| Formula | Space group | Theory | Predicted bandgap energy [eV] |
|---|---|---|---|
| tricopper silicide (Cu3Si) | P4_2/n, tetragonal | ML-HSE | 0.00 |
| Ni4FeGa2S6F4 | Pnma | ML-HSE | 2.22 |
| H12C12SIN7 | P-1, triclinic | ML-HSE | 3.10 |
| Ca2SrBr2Cl4 | I4/mmm, tetragonal | ML-HSE | 5.99 |
| TiHfO | P3m1, trigonal | ML-HSE | 0.00 |
| ordered LiI0.2Cl0.8 | R-3m, rhombohedral | ML-HSE | 4.66 |
| Ca2H3B5O11 | P2_12_12, orthorhombic | ML-HSE | 7.40 |
| SrRb2Br4 | Pbam, orthorhombic | ML-HSE | 5.37 |
| Bi8Ag2InBa6 | P4/mmm, tetragonal | ML-HSE | 0.00 |
| LuCs2P2S7 | C2, monoclinic | ML-G0W0 with spin-orbit coupling | 4.23 |
| BiGa2O4F | Pnnm | ML-GW (G₀W₀@r2SCAN) | 4.95 |
| Tl4C4PH12F13 | R3m, rhombohedral | ML-HSE | 5.13 |
| magnesium fluorosilicate (MgSiF6) | R-3, rhombohedral | ML-HSE | 10.27 |
| Sn2TlCs2Br7 | I4/mmm, tetragonal | ML-HSE | 1.38 |
| WCu3Fe2HfO11 | Pm, monoclinic | ML-HSE | 2.70 |
| AlLiCl3 | Pnma, orthorhombic | ML-HSE | 4.81 |